Machine-learning estimates, not calculations

## film of orthorhombic MgSiN2(100) on cubic NaF(100)
ML-estimated r²SCAN+rVV10 results
work of separation (WoS): 0.91 J/m2

## film of ε-Cu15Si4(100) on cubic LaPb3(100)
ML-estimated r²SCAN+rVV10 results
work of separation (WoS): 2.05 J/m2